None of the values below was calculated or measured; each is a machine-learned estimate of what the named method would yield. Some random noise has been added.

Estimated r²SCAN | interstitial Pd sitting between the TaYO₄ film and the Si(001) surface (remark: an idealized interface; a learned potential made the glass) | dopant segregation energy (positive if the dopant prefers the semiconductor interior to every interface site) | about -1.0 eV
The segregation energy (best interface site versus semiconductor bulk, negative values favour pile-up) that estimated r²SCAN assigns to an extra S atom between lattice sites at the NiGe/Ge(001) interface (remark: an idealized interface) is -1.24 eV.
Evaluating the bulk-to-interface transfer energy (dopant energy at the best interface site minus that in the semiconductor) for a substitutional C atom sitting between the VGe₂ (CrSi2 type) film and the Si(111) surface (remark: an idealized interface) with estimated r²SCAN gives -1.2 eV.
For the segregation energy (dopant energy at the best interface site minus that inside the semiconductor) for an extra O atom between lattice sites at the LaGe/SiGe(110) interface (remark: an idealized interface), the estimated r²SCAN value is -3.4 eV.
Q: What is the estimated r²SCAN interface segregation energy for an interface between Cd and Si(110) containing one Mo atom in an interstitial position (remark: an idealized interface)? A: -1.21 eV.
Note on an extra Ag atom between lattice sites at the Si(111) face beneath a layer of NbPt₂ (relaxed from COD 1523673) (remark: an idealized interface): segregation energy (negative when the best interface site is more stable than a site inside the semiconductor) with estimated r²SCAN is about -2.33 eV.
Entry for interstitial Ni in the interfacial region of LaSi₂/Ge(001) (remark: an idealized interface): estimated r²SCAN energy of segregation (dopant at the optimal interface site minus dopant in the semiconductor) = -2.2 eV.
The estimated r²SCAN segregation energy per dopant atom for the Na_i defect located at the Si(001)/Zr₀.₇La₀.₃O₁.₈₅ boundary (remark: an idealized interface; a learned potential made the glass) is -2.7 eV.
Estimated r²SCAN minimum segregation energy (interface minus semiconductor interior, at the most favourable site) for the Li_i defect at the junction of TiAl and Si(111) (remark: an idealized interface): -0.8 eV.
The table lists the estimated r²SCAN interface segregation energy (lowest-energy interface site minus semiconductor bulk site) for substitutional Be located at the SiGe₃(001)/Ta₀.₈Zr₀.₂O₂.₄ boundary (remark: an idealized interface; a learned potential made the glass) as -1.0 eV.
What does estimated r²SCAN give for the segregation energy (energy change on moving the dopant from inside the semiconductor to its most stable interface site) of Al on a host lattice site sitting between the Sc₂Pt film and the Si(111) surface (remark: an idealized interface)? -1.0 eV.
Going by estimated r²SCAN, the interface segregation energy (referenced to the dopant inside the semiconductor, negative if the best interface site attracts it) for a single N atom replacing Si where ErSi meets Si(110) (remark: an idealized interface) should be -2.34 eV.
The estimated r²SCAN data give the segregation energy per dopant atom for Cl at an interstitial site at the Si(110) face beneath a layer of Cu (fcc) (remark: an idealized interface) as -0.8 eV.
